{"formula": "NaVOF4", "sg": "Fdd2", "xc": "ML-r²SCAN+U and HSE06", "longitudinal piezoelectric e constant maximised over direction [C m⁻²]": 0.39}
{"formula": "interface of ZnxCd1−xSe (x = 0.375) with AlxGa1−xSb (x = 0.125) grown on InP(001)", "xc": "ML-HSE06 with spin–orbit coupling", "estimated Eg(Al0.125Ga0.875Sb) [eV]": 0.77}
{"formula": "Sr2Pd3RhZn4", "sg": "P-4m2", "xc": "ML-r2SCAN meta-GGA", "cohesive energy (E_coh) [eV per atom]": 3.29}
{"formula": "OsCr2TiO8", "sg": "Cmmm", "xc": "ML-r²SCAN+U", "reflectance (λ = 650 nm) [%]": 26.7}